# ML estimates for possibly hypothetical materials

formula, symmetry, functional, e⁻ polaron eff. mass [m_0]
BaSr2Ti3O9, R3m, ML-r²SCAN, 1.7
Y2Si2BiMoS7O4, P21, ML-r²SCAN, 4
Ba14YScV2O26, P-1, ML-r²SCAN, 8
LaAuSeS, Fmmm, ML-r²SCAN, 0.5
Cu3KI24N8Cl4, C2/c, ML-r2SCAN+rVV10 and r2SCAN, 1.7
AuCu8Cd4Rb3O16, R3, ML-r²SCAN, 2.5
NaOH, P4/nmm, ML-r2SCAN+rVV10 and r2SCAN, 1.0
barium scandium aluminum oxide Ba2ScAlO5, Cmc2_1, ML-r2SCAN+rVV10 and r2SCAN, 1.5
dysprosium indium oxide Dy3InO6, Cmc2_1, ML-r²SCAN, 0.6
CuLaSrSeS2, Cmcm, ML-r²SCAN, 1.3
AgScO2, P-3m1, ML-r²SCAN, 0.8
ScSbO3, P2_1/m, ML-r2SCAN+rVV10 and r2SCAN, 1.7